Cu3Au(111)/Y2Si2O7(110) (thortveitite structure) interface; ML-r²SCAN+rVV10 with HSE06 band edges; electron barrier: 2.74 eV
Ru(0001)/LaGaO3(120) (orthorhombic perovskite structure) interface; ML-r²SCAN+rVV10 with HSE06 band edges; electron barrier: 2.49 eV
Rh(111)/CeO2(111) (fluorite structure) interface; ML-r²SCAN+rVV10 with HSE06 band edges; electron barrier: 0.90 eV
W(110)/SiC(10−10) (4H structure) interface; ML-r²SCAN+rVV10 with HSE06 band edges; electron barrier: 1.54 eV
Ru(0001)/MgO(001) (rock salt structure) interface; ML-r²SCAN+rVV10 with HSE06 band edges; electron barrier: 3.77 eV
Re(0001) on KBr(001) (rock salt structure); ML-r²SCAN+rVV10 with HSE06 band edges; electron barrier: 2.25 eV
Ir(001) on LaInO3(001) (orthorhombic perovskite structure); ML-r²SCAN+rVV10 with HSE06 band edges; electron barrier: 1.80 eV
CuZn(110)/B2O3(01−11) (trigonal boria structure) interface; ML-r²SCAN+rVV10 with HSE06 band edges; electron barrier: 3.25 eV
Cu(001) on AlF3(10−10) (rhombohedral trifluoride structure); ML-r²SCAN+rVV10 with HSE06 band edges; electron barrier: 2.31 eV
Re(0001)/LaAlO3(11−20) (rhombohedral perovskite structure) interface; ML-r²SCAN+rVV10 with HSE06 band edges; electron barrier: 1.56 eV
Al(111)/ZnO(10−10) (wurtzite structure) interface; ML-r²SCAN+rVV10 with HSE06 band edges; electron barrier: -0.37 eV
Pb(001)/AlF3(01−12) (rhombohedral trifluoride structure) interface; ML-r²SCAN+rVV10 with HSE06 band edges; electron barrier: 1.42 eV
NiAl(110)/YF3(111) (β-YF3 structure) interface; ML-r²SCAN+rVV10 with HSE06 band edges; electron barrier: 3.73 eV
Nb(110)/Zr-terminated CaZrO3(010) (orthorhombic perovskite structure) interface; ML-r²SCAN+rVV10 with HSE06 band edges; electron barrier: 1.60 eV
Au(001) on KCl(110) (rock salt structure); ML-r²SCAN+rVV10 with HSE06 band edges; electron barrier: 3.36 eV
Rh(001)/LiGaO2(010) (β-NaFeO2 structure) interface; ML-r²SCAN+rVV10 with HSE06 band edges; electron barrier: 1.86 eV
NiAl(110)/CaCO3(10−14) (calcite structure) interface; ML-r²SCAN+rVV10 with HSE06 band edges; electron barrier: 3.44 eV
CuZn(110)/SrHfO3(001) (orthorhombic perovskite structure) interface; ML-r²SCAN+rVV10 with HSE06 band edges; electron barrier: 2.17 eV
Pd(001)/KBr(001) (rock salt structure) interface; ML-r²SCAN+rVV10 with HSE06 band edges; electron barrier: 2.27 eV
Ni(111) on ZnWO4(010) (wolframite structure); ML-r²SCAN+rVV10 with HSE06 band edges; electron barrier: 0.63 eV
Tl(0001)/HfO2(111) (baddeleyite structure) interface; ML-r²SCAN+rVV10 with HSE06 band edges; electron barrier: 1.31 eV
Y(0001) on PbF2(111) (fluorite structure); ML-r²SCAN+rVV10 with HSE06 band edges; electron barrier: 1.74 eV
Sn(100)/Sr-terminated SrHfO3(010) (orthorhombic perovskite structure) interface; ML-r²SCAN+rVV10 with HSE06 band edges; electron barrier: 2.17 eV
Au(111)/NaF(001) (rock salt structure) interface; ML-r²SCAN+rVV10 with HSE06 band edges; electron barrier: 5.02 eV
Pb(111)/KBr(110) (rock salt structure) interface; ML-r²SCAN+rVV10 with HSE06 band edges; electron barrier: 2.38 eV
CuAu(101)/Al2O3(11−20) (corundum structure) interface; ML-r²SCAN+rVV10 with HSE06 band edges; electron barrier: 3.50 eV
Zn(0001)/NaTaO3(010) (orthorhombic perovskite structure) interface; ML-r²SCAN+rVV10 with HSE06 band edges; electron barrier: 0.45 eV
Sn(100)/YF3(111) (β-YF3 structure) interface; ML-r²SCAN+rVV10 with HSE06 band edges; electron barrier: 4.22 eV
Cu3Au(111)/MgGa2O4(001) (spinel structure) interface; ML-r²SCAN+rVV10 with HSE06 band edges; electron barrier: 1.78 eV
Ru(0001)/BeO(10−10) (wurtzite structure) interface; ML-r²SCAN+rVV10 with HSE06 band edges; electron barrier: 5.49 eV
Rh(111) on SiC(10−10) (4H structure); ML-r²SCAN+rVV10 with HSE06 band edges; electron barrier: 1.89 eV
Ir(111)/MgGa2O4(001) (spinel structure) interface; ML-r²SCAN+rVV10 with HSE06 band edges; electron barrier: 2.08 eV